Estimated by a model fitted to DFT

Q: What does ML-predicted r2SCAN give for I substituting Ni and migrating via a Ni vacancy in NiSi in Pnma (orthorhombic)?
A: The energy barrier for diffusion (excluding formation) is 2.37 eV.